These calculated values have been blurred a little, so none is exact.

When Cu_i at the In₀.₅Al₀.₅P/In₀.₅Ga₀.₅P(001) heterointerface (1.55×10¹⁴ per cm²) is treated with approximate HSE06, the bulk-to-interface segregation energy ΔE_seg (In₀.₅Al₀.₅P bulk reference) is about 0.08 eV.
For In₀.₂₅Ga₀.₇₅N on (0001) GaN with O substitution for N at the interface (2.85×10¹⁴ per cm²), we find the approximate r²SCAN bulk-to-interface segregation energy ΔE_seg (GaN bulk reference) to be -0.5 eV.
In the case of thallium replacing germanium or silicon at the interface of Si₀.₅Ge₀.₅ grown on (001)-oriented germanium (1.55×10¹⁴ per cm²) (remark: the alloy is an ordered stand-in), the energy at the substitutional site in the third Ge atomic layer relative to the main interface site from approximate HSE06 is 0.00 eV.
The approximate r2SCAN with HSE06 band edges prediction for the barrier height ΦBp of the 6H-SiC(0001̄)/HfC interface (remark: this method failed its lab check) is about 2.86 eV.
Checked the approximate r²SCAN (+1/+2) CTL above the VBM for the As–S complex (As_N–S_N) in GaN and got 0.0 eV.
Method: approximate r²SCAN; property: segregation energy per defect; structure: a 2-fold supercell of the (101̄1) ruthenium grain boundary with nitrogen occupying interstice 3; value: about -0.8 eV.
With approximate HSE06 (VASP, unrelaxed, k points: 2), the E_seg relative to the bulk for substitutional B on Si site 4 of plane 4, with 4 Si nearest neighbors, in sample 14 of an amorphous Ti₀.₅₀Si₀.₅₀ contact to Si is about -0.89 eV.
The approximate r2SCAN+rVV10 with HSE06 band edges data give the valence band offset of the bottom layer with respect to the top layer for the HfS₂/Cu₂WS₄ vdW heterojunction (remark: this method failed a lab check: barrier for holes) as about 0.23 eV.
As for interstitial Zr (Zrᵢ) diffusion in θ-Al₂O₃ (C2/m, #12, +4 charge state) (remark: r2SCAN's barrier changed by +0.51 eV from the smaller supercell to the larger, so it may not be converged in the cell's size; In r2SCAN a form with the displaced host atom further from the guest, or the host further rearranged, lies up to 0.3 eV below the lowest compact form), the migration barrier along [0 1 0] with approximate HSE06 comes out at 2.0 eV.
Modelling the Si₀.₅Ge₀.₅/Si(110) heterostructure with an interfacial Ge or Si atom replaced by Sn (1.19×10¹⁴ per cm²) (remark: the alloy is an ordered stand-in) with approximate r²SCAN, one finds that the relative energy E_rel on an interior Si lattice site (main interface site taken as zero) is about 0.04 eV.
For the C–H complex (C_O–Hᵢ) in sapphire (Al₂O₃) (remark: C_O–H_i(+7) may not be converged; C_O–H_i(+5) may not be converged; the host may rearrange around C_O–H_i(+5)), the approximate HSE06 (+5/+7) CTL above the VBM is about 0.35 eV.
According to approximate r²SCAN, the (0/+1) CTL above the VBM for the Sr–Cu complex (Sr_Hf–Cuᵢ) in monoclinic HfO₂ (P2₁/c, #14) equals 0.88 eV.
For interstitial Cu (Cuᵢ) diffusion in zircon-type ZrSiO₄ (I4₁/amd, #141, +2 charge state, unpaired electrons: 1), approximate r²SCAN gives the migration barrier along [0 0 1] as 0.45 eV.
Note on crystalline HfNbN2 on amorphous ZrO2 with 2 O/nm² between them (remark: a learned potential made the glass): rigid work of separation with approximate r²SCAN is about 4.1 J/m2.
Modelling Si on Sc's site next to Si on Sc's site in cubic Sc2O3 (Ia-3) with approximate HSE06, one finds that the metastable (-2/-1) CTL below the CBM is 0.8 eV.
The approximate HSE06 prediction for the pair binding energy for Fermi energy at the conduction band edge (> 0 is attractive) of Li on Zn's site next to Sn on In's site in InGaZnO4 (P2/m, an ordered alloy) is about 0.60 eV.
The predicted migration barrier along [0 1 0] for interstitial C (Cᵢ) diffusion in θ-Al₂O₃ (C2/m, #12, -2 charge state), using approximate HSE06, is 1.37 eV.
In the case of the Ga_Si defect with 2 Ge and 2 Si in its coordination shell at site 3 in plane 2 of the Si₀.₅Ge₀.₅/a-Ti₀.₅₀(Si,Ge)0.50 junction (wide sample 6), the shift in the Schottky barrier for electrons from approximate HSE06 (VASP, unrelaxed, spin: True) is about 0.31 eV.
